ScRbO2 (P63/mmc); ML-HSE06; predicted VBM–CBM gap 5.03 eV
SrPdSb (P63/mmc); ML-HSE06; predicted VBM–CBM gap 0.00 eV